# A fitted model's guesses for known or invented materials (not simulated directly)

Calculations on AlFSe (space group P3m1) with ML-r2SCAN+rVV10 yield an estimated band gap E_g of 3.4 eV.
With ML-TASK, we obtain for P4Se10 (space group R3) an estimated band gap E_g of 2.3 eV.
With ML-r2SCAN+U, we obtain for FeNiO5Si (space group P-1) an estimated band gap E_g of 0.4 eV.
Calculations on Ga2MgN4Sn (space group Pc) with ML-r²SCAN yield an estimated band gap E_g of 1.8 eV.
Calculations on Mg11Y3 (space group Immm) with ML-r²SCAN yield an estimated band gap E_g of 0.0 eV.
With ML-PBEsol, we obtain for AgCo4Mg3Pd8 (space group Amm2) an estimated band gap E_g of 0.0 eV.
Calculations on GeSc2Tc6Zr3 (space group P21/c) with ML-r²SCAN yield an estimated band gap E_g of 0.0 eV.
Calculations on Al2GaS4Y (space group I422) with ML-r²SCAN yield an estimated band gap E_g of 0.3 eV.
With ML-rev-vdW-DF2, we obtain for Se3SiSn (space group P21/m) an estimated band gap E_g of 0.3 eV.
Calculations on PdRhScY (space group Pmmm) with ML-r²SCAN yield an estimated band gap E_g of 0.0 eV.
With ML-r²SCAN, we obtain for Ti8Si2TePb3O25 (space group P1) an estimated band gap E_g of 2.1 eV.
Calculations on Mn2CuRh9 (space group P4/mmm) with ML-r²SCAN yield an estimated band gap E_g of 0.0 eV.
With ML-r2SCAN+rVV10, we obtain for Bi2CrInNa2 (space group P-4m2) an estimated band gap E_g of 0.0 eV.
Calculations on As4Pd3Sr2Zn (space group P-4m2) with ML-PBEsol yield an estimated band gap E_g of 0.0 eV.
With ML-r2SCAN+rVV10, we obtain for LiS2Sm (space group R-3m) (remark: 4f levels left out) an estimated band gap E_g of 2.2 eV.
With ML-r2SCANh, we obtain for KBa9Na2Sc6P13 (space group Pnnm) an estimated band gap E_g of 1.7 eV.